Machine-learning estimates for known or invented materials (not first-principles results):

At the ML-hybrid DFT (HSE06) level, the (001) surface of MgAl2O4 (P4122) (from the bulk band edges) shows an ionization energy of 7.9 eV.
According to ML-DFT (r2SCAN), the (100) surface of Ag2Ta2O7 (P-1) (from the bulk band edges) has an ionization energy of 6.5 eV.
According to ML-hybrid DFT (HSE06), the (010) surface of LiMgAsO4 (Pnma) (from the bulk band edges) has an ionization energy of 8.3 eV.
According to ML-DFT (r2SCAN), the (101) surface of Li3Zn2F7 (I4/mmm) (from the bulk band edges) has an ionization energy of 7.4 eV.
At the ML-r2SCAN+U level, a (11-20)-oriented hexagonal WCr₂Cu₃O₉ surface (#194) (from the bulk band edges) shows an ionization energy of 5.7 eV.
According to ML-hybrid DFT (HSE06), a (10-11)-oriented rhombohedral Y₂S₂Se surface (#166) (from the bulk band edges) has an ionization energy of 6.6 eV.
According to ML-hybrid DFT (HSE06), the (111) surface of Cu2SnO4 (Fddd) (from the bulk band edges) has an ionization energy of 6.9 eV.
According to ML-DFT (r2SCAN), a (110)-oriented Al₅La₃O₁₂ garnet surface (from the bulk band edges) has an ionization energy of 6.5 eV.
At the ML-r2SCAN+rVV10 level, a (110)-oriented orthorhombic MnCs₂Te₂ surface (#72) (from the bulk band edges) shows an ionization energy of 2.8 eV.
At the ML-r2SCAN+rVV10 level, a (010)-oriented orthorhombic MnCaTl₂Br₆ surface (#26) (from the bulk band edges) shows an ionization energy of 6.6 eV.
According to ML-hybrid DFT (HSE06), a (010)-oriented triclinic Ta₁₆AgLi₁₅O₄₈ surface (#2) (from the bulk band edges) has an ionization energy of 6.5 eV.
According to ML-DFT (r2SCAN), a (100)-oriented orthorhombic SnCd₂SiN₄ surface (#31) (from the bulk band edges) has an ionization energy of 5.4 eV.